According to ML-r2SCAN+rVV10 with HSE06 band edges, Te vacancy in Ag2BeSnTe4 (I-4) (in the growth that favours it most) (remark: further charges may be stable) has a formation energy for EF in the middle of the band gap of 1.48 eV.
According to ML-r2SCAN with HSE06 band edges, the Cu interstitial in yttrium mononitride (YN) (Fm-3m) (in the growth that favours it most) (remark: further charges may be stable) has a formation energy for EF in the middle of the band gap of 3.24 eV.
According to ML-r2SCAN with HSE06 band edges, K at the Ba position in Ba9Sr6Te10Se45 (P6_3/mmc) (in the growth that favours it most) (remark: further charges may be stable) has a formation energy for EF in the middle of the band gap of 0.07 eV.
According to ML-r2SCAN with HSE06 band edges, N vacancy in C4H12N6O4S2 (C2/c) (in the growth that favours it most) (remark: further charges may be stable) has a formation energy for EF in the middle of the band gap of 1.93 eV.
According to ML-r2SCAN+rVV10 with HSE06 band edges, Cl at the S position in BaPS3 (P2_1/c) (in the growth that favours it most) (remark: further charges may be stable) has a formation energy for EF in the middle of the band gap of 1.41 eV.
At the ML-r2SCAN with HSE06 band edges level, In at the Ge position in Cu4GeO4 (P4_2/n) (in the growth that favours it most) (remark: further charges may be stable) shows a formation energy for EF in the middle of the band gap of 0.87 eV.
According to ML-r2SCAN with HSE06 band edges, a Pb-on-Si antisite defect in Pb3Si2B6O16 (P-1) (in the growth that favours it most) (remark: further charges may be stable) has a formation energy for EF in the middle of the band gap of 2.25 eV.
According to ML-r2SCAN with HSE06 band edges, F at the S position in CuHg2GaS4 (I-4) (in the growth that favours it most) (remark: further charges may be stable) has a formation energy for EF in the middle of the band gap of 0.70 eV.
At the ML model of the study of a defect (r2SCAN, against HSE06's band edges) level, the H interstitial in CaY2O4 (Fd-3m) (remark: further charges may be stable) shows a defect formation enthalpy at mid-gap EF under the growth conditions most favourable to the defect of 1.08 eV.
According to an ML model of the study of a defect (r2SCAN, against HSE06's band edges), Li at the Sn position in stannic oxide (SnO2) (P4_2/mnm) (remark: further charges may be stable) has a defect formation enthalpy at mid-gap EF under the growth conditions most favourable to the defect of 5.23 eV.
At the ML-r2SCAN+rVV10 with HSE06 band edges level, Ti on Al's site in CdAlSbS (R3m) (in the growth that favours it most) (remark: further charges may be stable) shows a formation energy for EF in the middle of the band gap of 1.88 eV.
According to ML-r2SCAN+rVV10 with HSE06 band edges, Cd at the In position in In2SbAs (I-42d) (in the growth that favours it most) (remark: further charges may be stable) has a formation energy for EF in the middle of the band gap of 0.51 eV.
According to ML-r2SCAN+rVV10 with HSE06 band edges, Mg on Al's site in MgAl2Te4 (I-4) (in the growth that favours it most) (remark: further charges may be stable) has a formation energy for EF in the middle of the band gap of 0.16 eV.
According to ML-r2SCAN+rVV10 with HSE06 band edges, Cd vacancy in BeCdZn2P4 (Pc) (in the growth that favours it most) (remark: further charges may be stable) has a formation energy for EF in the middle of the band gap of 0.81 eV.
According to an ML model of the study of a defect (r2SCAN+rVV10, against HSE06's band edges), the As interstitial in CaBiSe2F (P4/nmm) (remark: further charges may be stable) has a defect formation enthalpy at mid-gap EF under the growth conditions most favourable to the defect of 1.62 eV.
At the ML-r2SCAN+rVV10 with HSE06 band edges level, a vacant Se site in Ag4HfSe4 (I-42m) (in the growth that favours it most) (remark: further charges may be stable) shows a formation energy for EF in the middle of the band gap of 2.31 eV.
At the ML-r2SCAN with HSE06 band edges level, F at the O position in Ba2Ga6O11 (Pnnm) (in the growth that favours it most) (remark: further charges may be stable) shows a formation energy for EF in the middle of the band gap of -0.17 eV.
According to ML-r2SCAN with HSE06 band edges, interstitial C in SmOF (R-3m) (in the growth that favours it most) (remark: further charges may be stable) has a formation energy for EF in the middle of the band gap of 4.80 eV.
According to an ML model of the study of a defect (r2SCAN, against HSE06's band edges), interstitial Ag in Cu2In2SeS3 (C2) (remark: further charges may be stable) has a defect formation enthalpy at mid-gap EF under the growth conditions most favourable to the defect of 1.40 eV.
At the ML-r2SCAN with HSE06 band edges level, N at the O position in xenotime erbium orthophosphate (in the growth that favours it most) (remark: further charges may be stable) shows a formation energy for EF in the middle of the band gap of 1.13 eV.
At the ML-r2SCAN+rVV10 with HSE06 band edges level, C at the Sb position in CaZn2Sb2 (P-3m1) (in the growth that favours it most) (remark: further charges may be stable) shows a formation energy for EF in the middle of the band gap of 2.34 eV.
According to ML-r2SCAN with HSE06 band edges, Zr at the N position in boron nitride (BN) (P6_3mc) (in the growth that favours it most) (remark: further charges may be stable) has a formation energy for EF in the middle of the band gap of 8.66 eV.
At the ML-r2SCAN with HSE06 band edges level, Te at the Bi position in DyPdBi (F-43m) (in the growth that favours it most) (remark: further charges may be stable) shows a formation energy for EF in the middle of the band gap of 0.65 eV.
According to ML-r2SCAN with HSE06 band edges, W on Se's site in Na4WSe4S (P-1) (in the growth that favours it most) (remark: further charges may be stable) has a formation energy for EF in the middle of the band gap of 4.74 eV.
According to an ML model of the study of a defect (r2SCAN, against HSE06's band edges), interstitial Na in MgZnTeSe (P3m1) (remark: further charges may be stable) has a defect formation enthalpy at mid-gap EF under the growth conditions most favourable to the defect of 0.52 eV.
At the ML-r2SCAN with HSE06 band edges level, the Li interstitial in antifluorite Be2Si (in the growth that favours it most) (remark: further charges may be stable) shows a formation energy for EF in the middle of the band gap of 1.17 eV.
At the ML model of the study of a defect (r2SCAN+rVV10, against HSE06's band edges) level, interstitial H in CO2 (Pa-3) (remark: further charges may be stable) shows a defect formation enthalpy at mid-gap EF under the growth conditions most favourable to the defect of 2.49 eV.
According to ML-r2SCAN with HSE06 band edges, a vacant Sr site in Ba3SrEr8S16 (P6_3mc) (in the growth that favours it most) (remark: further charges may be stable) has a formation energy for EF in the middle of the band gap of 1.18 eV.
At the ML-r2SCAN with HSE06 band edges level, Zn at the Mg position in Sr2Mg4Fe2MoS6O5 (P1) (in the growth that favours it most) (remark: further charges may be stable) shows a formation energy for EF in the middle of the band gap of 0.27 eV.
At the ML-r2SCAN with HSE06 band edges level, a vacant Zn site in Cd2ZnMoO6 (Fm-3m) (in the growth that favours it most) (remark: further charges may be stable) shows a formation energy for EF in the middle of the band gap of 2.13 eV.
At the ML-r2SCAN with HSE06 band edges level, P at the S position in LaAlS3 (C2/c) (in the growth that favours it most) (remark: further charges may be stable) shows a formation energy for EF in the middle of the band gap of 1.32 eV.
At the ML model of the study of a defect (r2SCAN, against HSE06's band edges) level, the Co interstitial in Ca4GeN4 (P2_1/c) (remark: further charges may be stable) shows a defect formation enthalpy at mid-gap EF under the growth conditions most favourable to the defect of 1.92 eV.